Task: estimate the ML model of the study of a defect (r²SCAN+rVV10, against HSE06's band edges, with one trapped carrier's self-interaction removed) result for Ag incorporated on the Ca sublattice (AgCa) in CaHgO2 [No. 182] (remark: further charges may be stable).
Answer: mid-gap defect formation energy in the most favourable chemical-potential limit 1.53 eV

Q: What does ML-r²SCAN+rVV10 with HSE06 band edges give for antisite Al on the Pt sublattice (AlPt) in PtAlNbO6 [No. 33] (in the growth that favours it most) (remark: further charges may be stable)?
A: The formation energy ΔEf with the Fermi level at the center of the bandgap is 0.38 eV.

Q: What does ML-r²SCAN with HSE06 band edges give for the Al self-interstitial (Al_i) in Sr3Al4O9 [No. 2] (in the growth that favours it most) (remark: further charges may be stable)?
A: The formation energy ΔEf with the Fermi level at the center of the bandgap is -0.30 eV.

Q: What does ML-r²SCAN with HSE06 band edges give for the O self-interstitial (O_i) in zirconium silicate (ZrSiO4) [No. 109] (in the growth that favours it most) (remark: further charges may be stable)?
A: The formation energy ΔEf with the Fermi level at the center of the bandgap is 2.71 eV.

Q: What does ML-r²SCAN with HSE06 band edges give for a Sn vacancy (VSn) in CuAlSnGeAs4 [No. 82] (in the growth that favours it most) (remark: further charges may be stable)?
A: The formation energy ΔEf with the Fermi level at the center of the bandgap is 2.15 eV.

Q: What does ML-r²SCAN with HSE06 band edges give for a Mo vacancy (VMo) in HfZr2Mo4W2O24 [No. 156] (in the growth that favours it most) (remark: further charges may be stable)?
A: The formation energy ΔEf with the Fermi level at the center of the bandgap is 6.67 eV.

Q: What does an ML model of the study of a defect (r²SCAN, against HSE06's band edges) give for Cl incorporated on the O sublattice (ClO) in beryllium aluminate (BeAl2O4) [No. 74] (remark: further charges may be stable)?
A: The mid-gap defect formation energy in the most favourable chemical-potential limit is 2.52 eV.

Task: estimate the ML-r²SCAN+rVV10 with HSE06 band edges result for Sn incorporated on the Se sublattice (SnSe) in As2SeS2 [No. 14] (in the growth that favours it most) (remark: further charges may be stable).
Answer: formation energy ΔEf with the Fermi level at the center of the bandgap 1.90 eV

Task: estimate the ML-r²SCAN with HSE06 band edges result for Zr incorporated on the Be sublattice (ZrBe) in Be15FeS16 [No. 217] (in the growth that favours it most) (remark: further charges may be stable).
Answer: formation energy ΔEf with the Fermi level at the center of the bandgap 2.98 eV

Q: What does an ML model of the study of a defect (r²SCAN, against HSE06's band edges) give for the Cl interstitial (Cl_i) in Li4SeSO8 [No. 1] (remark: further charges may be stable)?
A: The mid-gap defect formation energy in the most favourable chemical-potential limit is 3.30 eV.

Task: estimate the ML-r²SCAN with HSE06 band edges result for Sc incorporated on the Hf sublattice (ScHf) in ferroelectric orthorhombic hafnia (in the growth that favours it most) (remark: further charges may be stable).
Answer: formation energy ΔEf with the Fermi level at the center of the bandgap -0.38 eV

Q: What does an ML model of the study of a defect (r²SCAN, against HSE06's band edges) give for the H interstitial (H_i) in Cs2LiScI6 [No. 87] (remark: further charges may be stable)?
A: The mid-gap defect formation energy in the most favourable chemical-potential limit is 2.04 eV.

Task: estimate the ML-r²SCAN with HSE06 band edges result for N incorporated on the O sublattice (NO) in CaZn4O5 [No. 156] (in the growth that favours it most) (remark: further charges may be stable).
Answer: formation energy ΔEf with the Fermi level at the center of the bandgap 2.09 eV

Q: What does ML-r²SCAN with HSE06 band edges give for interstitial Th in Ba2ThTcO6 [Fm-3m] (in the growth that favours it most) (remark: further charges may be stable)?
A: The formation energy ΔEf with the Fermi level at the center of the bandgap is 6.15 eV.

Q: What does ML-r²SCAN+rVV10 with HSE06 band edges give for the S self-interstitial (S_i) in manganese disulfide (MnS2) [No. 166] (in the growth that favours it most) (remark: further charges may be stable)?
A: The formation energy ΔEf with the Fermi level at the center of the bandgap is 1.53 eV.

Task: estimate the ML model of the study of a defect (r²SCAN, against HSE06's band edges) result for the Ru interstitial (Ru_i) in sodium metasilicate (Na2SiO3) [No. 36] (remark: further charges may be stable).
Answer: mid-gap defect formation energy in the most favourable chemical-potential limit 4.69 eV

Q: What does ML-r²SCAN with HSE06 band edges give for the H interstitial (H_i) in Hg2Ge2AsP3 [No. 5] (in the growth that favours it most) (remark: further charges may be stable)?
A: The formation energy ΔEf with the Fermi level at the center of the bandgap is 1.02 eV.

Q: What does an ML model of the study of a defect (r²SCAN+rVV10, against HSE06's band edges, with one trapped carrier's self-interaction removed) give for Pd incorporated on the Zn sublattice (PdZn) in Zn2TeSe [No. 160] (remark: further charges may be stable)?
A: The mid-gap defect formation energy in the most favourable chemical-potential limit is 1.16 eV.

Task: estimate the ML model of the study of a defect (r²SCAN, against HSE06's band edges) result for the H interstitial (H_i) in LuBi3S6 [No. 148] (remark: further charges may be stable).
Answer: mid-gap defect formation energy in the most favourable chemical-potential limit 0.84 eV

Q: What does ML-r²SCAN+rVV10 with HSE06 band edges give for Fe on W's site in WSeS [P-6m2] (in the growth that favours it most) (remark: further charges may be stable)?
A: The formation energy ΔEf with the Fermi level at the center of the bandgap is 2.02 eV.

Task: estimate the ML model of the study of a defect (r²SCAN, against HSE06's band edges) result for interstitial H in SrAgBiS3 [P21/m] (remark: further charges may be stable).
Answer: mid-gap defect formation energy in the most favourable chemical-potential limit 1.26 eV

Task: estimate the ML-r²SCAN with HSE06 band edges result for N on P's site in GaP [F-43m] (in the growth that favours it most) (remark: further charges may be stable).
Answer: formation energy ΔEf with the Fermi level at the center of the bandgap 1.49 eV

Task: estimate the ML-r²SCAN with HSE06 band edges result for Se incorporated on the N sublattice (SeN) in GaB2N3 [No. 9] (in the growth that favours it most) (remark: further charges may be stable).
Answer: formation energy ΔEf with the Fermi level at the center of the bandgap 4.68 eV

Q: What does ML-r²SCAN+rVV10 with HSE06 band edges give for Al incorporated on the As sublattice (AlAs) in arsenic selenide (As2Se3) [No. 14] (in the growth that favours it most) (remark: further charges may be stable)?
A: The formation energy ΔEf with the Fermi level at the center of the bandgap is 0.70 eV.